Q: What does ML-r2SCAN+rVV10 give for Cs2I6Tc (P63/mmc, hexagonal)?
A: The m_e* is 2.60 m₀.

Q: What does ML-r2SCAN+rVV10 with HSE06 band edges give for cubic BaSnO3(110) covered by cubic ScPtSb(110), coincidence cell 3?
A: The valence band step from BaSnO3 to ScPtSb is 3.35 eV.

Task: estimate the ML model of a learned potential result for a-Si0.39Ta0.38Al0.17Y0.06O1.458N0.411.
Answer: mass density 4.90 g/cm3

Task: estimate the ML-r2SCAN+rVV10 with HSE06 band edges result for As_{Sb} in AsBa3Sb (P63/mmc, hexagonal) (in the growth regime where the defect forms most readily) (remark: further charges may be stable).
Answer: defect formation energy at mid-gap 0.17 eV

Task: estimate the ML-r2SCAN+rVV10 result for As2Cr4Cs2F22O (Pc, monoclinic).
Answer: m_e* 19.4 m₀

Task: estimate the ML-HSE06 result for CaW2O5 (P42/nbc).
Answer: estimated E_gap 0.00 eV

Q: What does ML-r2SCAN+rVV10 with HSE06 band edges give for cubic Si(100) covered by rhombohedral RbYS2(11-20), coincidence cell 2?
A: The valence band step from Si to RbYS2 is -2.06 eV.

Task: estimate the ML-r2SCAN+rVV10 result for R3m KBrO3(11-20) on P42/mnm SnO2(101) (remark: this method failed a lab check).
Answer: work of interfacial separation 0.88 J m⁻²

Q: What does ML-r2SCAN give for Si3V2Zn (C2, monoclinic)?
A: The enthalpy of formation is -0.31 eV per atom.

Q: What does ML-HSEsol give for Mg4TeSe3 (R3m) (remark: without LO-TO splitting)?
A: The top zone-centre optical mode is 326 cm⁻¹.

Task: estimate the ML-r2SCAN result for amorphous 62.3ZrO2–24Ta2O5–5.8Y2O3–7.8SiO2 (mol%) (remark: a learned potential made the glass).
Answer: static relative permittivity ε_r 19.9

Q: What does ML-r2SCAN with HSE06 band edges give for the Pd3B/InAlP2(001) interface (remark: this method failed a lab check)?
A: The n-type Schottky barrier height is 1.21 eV.

Q: What does ML-HSE06 give for BaNiO2 (P2/m)?
A: The enthalpy of formation is -1.86 eV per atom.

Q: What does ML-r2SCAN+U give for the (100) surface of Br6Cs2LiV (C2/m, monoclinic) (from the bulk band edges)?
A: The ionization potential (IP) is 5.97 eV.

Q: What does ML-r2SCAN give for the (010) surface of AuCu2 (Cmcm, orthorhombic)?
A: The surface energy σ is 1.18 J m⁻².

Task: estimate the ML-HSE06+D3 result for Bi3Ge6S4SbSe8 (R-3m, rhombohedral).
Answer: estimated E_gap 0.54 eV

Task: estimate the ML-r2SCAN+rVV10 with HSE06 band edges result for cubic Si(111) contacted by hexagonal Nb2AlC(0001) (remark: this method failed a lab check).
Answer: n-type Schottky barrier height 0.37 eV

Q: What does ML-r2SCAN+rVV10 give for the TaN-terminated TaN(11−21) (ε-TaN type)–Pb(001) interface (remark: this method failed a lab check)?
A: The work of separation (WoS) is 1.44 J m⁻².

Q: What does ML-r2SCAN with HSE06 band edges give for v_{N} in Ba2FN (Fd-3m, cubic) (in the growth regime where the defect forms most readily) (remark: further charges may be stable)?
A: The defect formation energy at mid-gap is -0.10 eV.

Task: estimate the ML-HSE06 with spin-orbit coupling result for KNbS4Tl2 (Fddd, orthorhombic).
Answer: estimated E_gap 2.77 eV

Task: estimate the ML-r2SCAN result for the (110) surface of Al2MgO4 (Pna21, orthorhombic).
Answer: ionization potential (IP) 6.11 eV

Q: What does ML-r2SCAN+rVV10 give for the cubic KCl(100)/rhombohedral Ba3W2O9(01-12) interface (remark: this method failed a lab check)?
A: The work of interfacial separation is 0.37 J m⁻².

Task: estimate the ML-r2SCAN result for Fe2Pd2Pt (I4/mmm, tetragonal).
Answer: plasma frequency ω_p 6.22 eV

Task: estimate the ML-r2SCAN+rVV10 result for a-Ge37Ga26Te24Se13 (remark: a learned potential made the glass).
Answer: mass density 5.25 g/cm3

Task: estimate the ML-r2SCAN+rVV10 result for Li3GaP2 (Cmce) (at 300 K).
Answer: lattice contribution to thermal conductivity in the isotopically pure limit 3.3 W m⁻¹ K⁻¹

Q: What does ML-r2SCAN+rVV10 give for the (2-1-16) surface of Rh2S6SiZn (P-31c, trigonal)?
A: The ionization potential (IP) is 5.68 eV.

Q: What does ML-r2SCAN+rVV10 give for Bi4In5MgSn10 (Pm, monoclinic)?
A: The G-modulus is 12.6 GPa.

Task: estimate the ML-r2SCAN+U result for Br6In2U (Fm-3m, cubic) (remark: without LO-TO splitting).
Answer: top zone-centre optical mode 196 cm⁻¹

Task: estimate the ML-r2SCAN with HSE06 band edges result for Ge_{P} in ordered In0.75Al0.25P (P-43m, cubic) (in the growth regime where the defect forms most readily) (remark: further charges may be stable).
Answer: defect formation energy at mid-gap 0.75 eV

Task: estimate the ML-r2SCAN+rVV10 result for 2L-TaSe2 (remark: this method failed a lab check).
Answer: interlayer separation energy 0.359 J m⁻²

Task: estimate the ML-r2SCAN+rVV10 with HSE06 band edges result for the Hf-terminated orthorhombic perovskite-type SrHfO3(010)–La(111) interface.
Answer: n-type Schottky barrier height 1.09 eV

Task: estimate the ML-HSE06 result for InO6PrTe (P-31c, trigonal) (remark: 4f levels left out).
Answer: estimated E_gap 4.69 eV